Estimates only: a machine-learned model predicted what each named method would give, and no value below is a calculation or measurement. Some random noise has been added.

The ML-estimated HSE06 functional places the defect-defect binding energy for one Fe atom in an interstitial position and the Pd_Ga substitutional defect side by side in β-Ga2O3 (remark: all defects neutral) at about 1.7 eV.
Property: relaxed work of adhesion; system: the interface between Mo(110) and La2SiO5(100) (X1 oxyorthosilicate structure) containing Zr at a dose of 1.1e15 cm^-2 (remark: this method failed a lab check: a work of adhesion's change between two substrates); ML-estimated r2SCAN+rVV10 value: about 1.64 J/m².
For a substitutional Si atom paired with one Cl atom in an interstitial position at nearest-neighbour distance in germanium, the neutral-state binding energy at the ML-estimated HSE06 level of theory is -0.26 eV.
System: the NiAl(110)-on-Sc2O3(110) (bixbyite structure) interface carrying an amount of H equivalent to 3/4 ML (remark: this method failed a lab check: a work of adhesion's change between two substrates); functional: ML-estimated r2SCAN+rVV10; interfacial work of separation (both surfaces relaxed, impurity retained by the one that binds it more strongly): about 0.96 J/m2.
The predicted stepwise interstitial binding energy for an interstitial Co atom added to the Ga3V cluster in Ge (remark: all defects neutral), using ML-estimated HSE06, is 2.5 eV.
For a system consisting of one C atom in place of a host S atom directly beside a single Ru atom replacing W in WS2 (P63/mmc), the ML-estimated HSE06 defect-pair binding energy (all species neutral, positive for attraction) is 0.7 eV.
The predicted segregation energy (best interface site versus semiconductor bulk, negative values favour pile-up) for Sb substituting for Si sitting between the V3Pd film and the Si(111) surface (remark: an idealized interface), using ML-estimated r2SCAN, is about -0.87 eV.
When substitutional Mn on the Si site and Sn at a site normally held by Si on neighbouring sites in HfSiO4 is treated with ML-estimated HSE06, the complex binding energy (sum of the two neutral formation energies minus that of the neutral pair) is 0.55 eV.
Modelling the 1NN complex of the Cl interstitial with an interstitial W atom in Ge (remark: all defects neutral) with ML-estimated HSE06, one finds that the defect-pair binding energy is about 0.36 eV.
Property: work of separation after relaxation; system: the Pd(001)/Sr-ended orthorhombic perovskite-type SrHfO3(101) stack with C impurities at 1.1e15 cm⁻² between the layers (remark: not checked against measurements); ML-estimated r2SCAN value: 0.94 J/m².
When the Ta interstitial and interstitial Al on neighbouring sites in zinc-blende BAs (remark: all defects neutral) is treated with ML-estimated HSE06, the defect-pair binding energy is about 0.9 eV.
Density functional theory with ML-estimated r2SCAN puts the minimum segregation energy (interface minus semiconductor interior, at the most favourable site) for C occupying one Si site at an interface site in the La (fcc)/SiGe(110) stack (remark: an idealized interface) at -1.46 eV.
According to ML-estimated HSE06, the pair binding energy for a pair of adjacent defects in zinc-blende GaP comprising Bi at a site normally held by Ga and an extra Ag atom between lattice sites (remark: all defects neutral) equals 0.1 eV.
Our ML-estimated HSE06 estimate of the total vacancy-dopant binding energy for a complex of one vacancy and one Ga and three B on adjoining lattice sites in Ge (remark: all defects neutral) is 0.5 eV.
The interface segregation energy (lowest-energy interface site minus semiconductor bulk site) for substitutional Bi at the amorphous HfTiO4/Si(001) interface (remark: an idealized interface; a learned potential made the glass), according to ML-estimated r2SCAN, is -0.3 eV.
Density functional theory with ML-estimated HSE06 puts the cluster binding energy (isolated neutral vacancy and dopants minus the neutral cluster) for a dopant-vacancy complex of composition GeBV in Si at 1.0 eV.
If ML-estimated r2SCAN is used for interstitial B at the interface between LaIr2 (relaxed from COD 2310884) and Si(110) (remark: an idealized interface), the resulting best-site segregation energy (interface minus semiconductor interior) is -3.8 eV.
Checked the ML-estimated HSE06 binding energy (energy released when two neutral defects form a neutral pair) for a single Cu interstitial in the first coordination shell of interstitial Co in rutile TiO2 and got 0.2 eV.
